Surrogate-model predictions

[estimated HSE06] zircon, ZrSiO4, one Mn atom in an interstitial position with La substituting for Si as its nearest neighbour (remark: shallow levels aren't counted): ε(+4/+3) above the valence band maximum = 0.08 eV
[estimated HSE06] crystalline InGaZnO4, with Ga and Zn ordered in rows, F_O-Mn_Ga pair (remark: shallow levels aren't counted): ε(+2/+1) referenced to the valence band edge = 0.63 eV
[ML-HSE06] HfO2 (Pca21), C on O's site next to interstitial Co (remark: shallow levels aren't counted): transition level above valence band (-2/-3) = 5.32 eV
[ML-estimated HSE06] rutile TiO2, nearest-neighbour configuration of substitutional Sn on the Ti site and one Zn atom in place of a host Ti atom (remark: shallow levels aren't counted): location of ε(+1/0) above the valence band edge = 0.26 eV
[surrogate HSE06] silicon, single Mn interstitial next to Zn occupying one Si site (remark: shallow levels aren't counted): thermodynamic charge transition level (0/-1) from the valence band = 1.13 eV
[surrogate HSE06] tetragonal SrTiO3 (I4/mcm), Ba replacing a Sr atom paired with a Be atom occupying a Sr site (remark: shallow levels aren't counted): transition level for +1/0 relative to the VBM = 0.49 eV
[ML-predicted HSE06] 4H-SiC, aluminum replacing a silicon atom next to a manganese interstitial (remark: shallow levels aren't counted): +2/+1 level, VBM-referenced = 0.67 eV
[ML-HSE06] α-Al2O3, substitutional La on the Al sublattice beside Fe on the Al site (remark: shallow levels aren't counted): ε(+2/+1) above the valence band maximum = 0.59 eV
[estimated HSE06] HfZrO4 (Pc), zinc at a zirconium site beside aluminum at a zirconium site, an ordered alloy (remark: shallow levels aren't counted): thermodynamic charge transition level (-3/-5) from the valence band = 5.52 eV
[ML-HSE06] monoclinic ZrO2 (P21/c), Be_Zr-Cu_i complex (remark: shallow levels aren't counted): ε(-1/-3) − E_V = 5.07 eV
[ML-predicted HSE06] rutile GeO2 (P42/mnm), complex of an Y atom occupying a Ge site and a Li interstitial (remark: shallow levels aren't counted): transition level for +1/0 relative to the VBM = 0.37 eV
[ML-predicted HSE06] diamond, O_C substitutional defect with the Ni interstitial as its nearest neighbour (remark: shallow levels aren't counted): ε(+2/+1) above the valence band maximum = 0.22 eV
[estimated HSE06] α-quartz SiO2 (P3221), single O interstitial with Al substituting for Si as its nearest neighbour (remark: shallow levels aren't counted): ε(0/-1) referenced to the valence band edge = 2.78 eV
[ML-estimated HSE06] beta-Ga2O3, interstitial F next to substitutional Ag on the Ga site (remark: shallow levels aren't counted): thermodynamic charge transition level (0/-1) from the valence band = 1.27 eV
[estimated HSE06] molybdenite (MoS2) (P63/mmc), Al occupying one Mo site paired with Re substituting for Mo at nearest-neighbour distance (remark: shallow levels aren't counted): transition level above valence band (0/-1) = 0.05 eV
[ML-predicted HSE06] bixbyite In2O3 (Ia-3), first-neighbour pair formed by Se substituting for O and interstitial O (remark: shallow levels aren't counted): transition level above valence band (0/-2) = 2.53 eV
[surrogate HSE06] wurtzite AlN, one As atom in place of a host N atom paired with Li at a site normally held by Al at nearest-neighbour distance (remark: shallow levels aren't counted): position of the +1/0 level above the VBM = 1.93 eV
[surrogate HSE06] rutile SnO2, Mn_i defect next to a vacancy left by a missing O atom (remark: shallow levels aren't counted): transition level for +3/+2 relative to the VBM = 1.61 eV
[ML-estimated HSE06] zinc-blende SiGe, Sc_Ge substitutional defect immediately neighbouring the In_Si substitutional defect, an ordered alloy (remark: shallow levels aren't counted): transition level for 0/-1 relative to the VBM = 0.2 eV
[ML-HSE06] HfSiO4 (I41/amd), one Mg atom in place of a host Si atom and an extra Ni atom between lattice sites on neighbouring sites (remark: shallow levels aren't counted): transition level above valence band (-2/-4) = 7.23 eV
[estimated HSE06] ceria (CeO2), Ga replacing a Ce atom next to substitutional Mg on the Ce sublattice (remark: shallow levels aren't counted): position of the -1/-3 level above the VBM = 1.39 eV